Values estimated by a neural network for possibly hypothetical materials (not simulated directly):

LaMg9Mo3 in C2/m by ML-r2SCAN => intraband plasma frequency 2.8 eV